Estimated by a model fitted to DFT

According to estimated HSE06, Ti on the Mg sublattice next to an interstitial C atom in rock-salt MgO (remark: shallow levels aren't counted) has a (-1/-2) level measured from the valence band maximum of 5.99 eV.

At the ML-predicted HSE06 level, Zn at a site normally held by Al and a single Ba atom replacing Al side by side in wurtzite AlN [P63mc] (remark: shallow levels aren't counted) shows an energy of the -1/-2 transition above the valence band top of 2.39 eV.

According to ML-predicted HSE06, Be on Al's site next to C on O's site in α-Al2O3 (remark: shallow levels aren't counted) has a transition level for +2/+1 relative to the VBM of 3.08 eV.

At the surrogate HSE06 level, the Ta-on-Ga substitution adjacent to a single Sc atom replacing Ga in zinc-blende GaP [F-43m] (remark: shallow levels aren't counted) shows a thermodynamic charge transition level (+1/0) from the valence band of 1.29 eV.

According to ML-estimated HSE06, an extra Cr atom between lattice sites in the first coordination shell of Y at a site normally held by Ga in wurtzite GaN [P63mc] (remark: shallow levels aren't counted) has a thermodynamic +3/+2 level above the valence band of 0.58 eV.

According to ML-HSE06, the C_O-Te_O complex in HfO2 [Pca21] (remark: shallow levels aren't counted) has a transition level above valence band (0/-2) of 3.78 eV.

According to ML-estimated HSE06, the O monovacancy immediately neighbouring the Ni-on-Ti substitution in rutile TiO2 (remark: shallow levels aren't counted) has a +2/0 thermodynamic level (from VBM) of 0.89 eV.

At the estimated HSE06 level, the Ga_Hf substitutional defect and one As atom in place of a host O atom on neighbouring sites in Hf0.5Zr0.5O2 in hafnia's polar orthorhombic form, with Hf and Zr in alternate (001) planes (remark: shallow levels aren't counted) shows a +2/0 ionization level above the VBM of 2.6 eV.

According to ML-HSE06, Al substituting for Zr paired with an extra, interstitial H atom in ZrSiO4 [I41/amd] (remark: shallow levels aren't counted) has a +1/0 level, VBM-referenced of 0.31 eV.

According to surrogate HSE06, the nearest-neighbour pair of P substituting for N and Zn substituting for Si in beta-Si3N4 (remark: shallow levels aren't counted) has a E(+2/0) − E_VBM of 1.4 eV.

According to surrogate HSE06, the C_O-F_i pair in rhombohedral LaAlO3 (remark: shallow levels aren't counted) has a +1/-1 ionization level above the VBM of 3.05 eV.

At the estimated HSE06 level, a complex of Ti occupying one Si site and an extra Ni atom between lattice sites at nearest-neighbour separation in HfSiO4 [I41/amd] (remark: shallow levels aren't counted) shows a transition level above valence band (+1/0) of 3.43 eV.

According to ML-estimated HSE06, an interstitial F atom next to one Mn atom in an interstitial position in monoclinic ZrO2 [P21/c] (remark: shallow levels aren't counted) has a ε(0/-1) referenced to the valence band edge of 3.76 eV.

According to estimated HSE06, lithium substituting for beryllium beside substitutional gallium on the oxygen sublattice in wurtzite BeO [P63mc] (remark: shallow levels aren't counted) has a +4/+2 ionization level above the VBM of 1.21 eV.

According to ML-predicted HSE06, Mg substituting for Mo and Ta substituting for Mo on neighbouring sites in 2H-MoS2 [P63/mmc] (remark: shallow levels aren't counted) has a -3/-4 charge-state transition energy above the VBM of 1.38 eV.

At the ML-HSE06 level, the Ba_Sn substitutional defect and one Fe atom in an interstitial position on neighbouring sites in α-SnO [P4/nmm] (remark: shallow levels aren't counted) shows a +1/0 level, VBM-referenced of 0.58 eV.

According to ML-predicted HSE06, the Sr_C substitutional defect next to one In atom in place of a host C atom in diamond (remark: shallow levels aren't counted) has a location of ε(0/-1) above the valence band edge of 2.14 eV.

According to ML-estimated HSE06, a nearest-neighbor pair of interstitial hydrogen and magnesium in place of one cadmium atom in zinc-blende CdTe (remark: shallow levels aren't counted) has a transition level above valence band (+1/-1) of 1.36 eV.

According to surrogate HSE06, a vacant B site as a nearest neighbour of the Hf_B substitutional defect in cubic BN (remark: shallow levels aren't counted) has an energy of the +1/0 transition above the valence band top of 1.01 eV.

According to ML-HSE06, Cu at a site normally held by Sc directly beside substitutional Si on the Sc site in cubic Sc2O3 [Ia-3] (remark: shallow levels aren't counted) has an energy of the 0/-1 transition above the valence band top of 2.81 eV.

According to ML-predicted HSE06, interstitial Be paired with a Co_i interstitial in bulk 2H-WS2 (remark: shallow levels aren't counted) has a position of the +1/0 level above the VBM of 1.22 eV.

At the ML-predicted HSE06 level, the F_Ge-N_Ge pair in zinc-blende SiGe (an ordered alloy) (remark: shallow levels aren't counted) shows a +1/0 level, VBM-referenced of 0.76 eV.

At the ML-estimated HSE06 level, an interstitial O atom immediately neighbouring the S_O substitutional defect in wurtzite ZnO [P63mc] (remark: shallow levels aren't counted) shows a ε(+3/+2) referenced to the valence band edge of 0.42 eV.

According to surrogate HSE06, Sr on Ge's site next to interstitial H in rutile GeO2 [P42/mnm] (remark: shallow levels aren't counted) has a transition level above valence band (+2/+1) of 0.08 eV.

According to ML-estimated HSE06, the Ge_Ga-Ta_Ga pair in zinc-blende GaAs (remark: shallow levels aren't counted) has a position of the +3/+2 level above the VBM of 0.32 eV.

According to surrogate HSE06, Al in place of one Zn atom next to Ba on the Zn site in InGaZnO4 [P2/m] (an ordered alloy) (remark: shallow levels aren't counted) has a transition level above valence band (+2/+1) of 0.23 eV.

According to ML-estimated HSE06, a complex of arsenic replacing silicon and a vanadium interstitial in alpha-quartz silica [P3221] (remark: shallow levels aren't counted) has a transition level above valence band (+1/0) of 4.54 eV.

At the surrogate HSE06 level, a nearest-neighbor pair of a C interstitial and Sn at a Ga site in β-Ga2O3 (remark: shallow levels aren't counted) shows a (+3/+2) level measured from the valence band maximum of 2.06 eV.

According to ML-estimated HSE06, the nearest-neighbour configuration of Mg substituting for Ti and C on the Ti sublattice in tetragonal SrTiO3 [I4/mcm] (remark: shallow levels aren't counted) has a E(0/-2) − E_VBM of 0.92 eV.

According to estimated HSE06, O at a site normally held by Si immediately neighbouring an interstitial Cu atom in diamond cubic Si (remark: shallow levels aren't counted) has a transition level above valence band (0/-1) of 0.92 eV.

According to ML-predicted HSE06, a Zn atom occupying an In site beside substitutional Nb on the In sublattice in zinc-blende InP (remark: shallow levels aren't counted) has a E(0/-1) − E_VBM of 1.31 eV.

According to estimated HSE06, a complex of As at a site normally held by O and substitutional W on the La site at nearest-neighbour separation in hexagonal La2O3 (remark: shallow levels aren't counted) has a -3/-4 thermodynamic level (from VBM) of 5.07 eV.